Estimates, from a fitted model

Columns: ML-estimated Debye temperature [K]; ML-estimated bulk modulus [GPa]
Al3FeTe2Pd15I7 160, 46.2
RuLi2Si3 500, 103
Eu3ZnC 190, 33.5
SrGe6Cu7 330, 97
Ho2In0.8Al0.2 210, 59
CsCrH8C2O8 300, 22.1
Ge7WY3 330, 100
MgNd2Se4 220, 60
Y0.08Ni0.92 420, 171
Cl3InKNO3 (space group P21/c, No. 14) 180, 14.3
Sn2CdLa 220, 58
Bi1.5Cr0.5Rh3.5S2 220, 125
CaSi3Pd 380, 98
MnSm2N3 420, 159
FeBrO 230, 32.6
SrSiP 350, 54
Ir2SrP2 270, 120
Ge6Cr6B 490, 134
Nb0.5Pb0.5 230, 105
Sm0.98Y0.02Fe2B2C 500, 172
CeRhGa4Si2 320, 102
RbNa2SrVO5 340, 50
VCd 310, 100
CdPtHf (space group Pnma, No. 62) 220, 148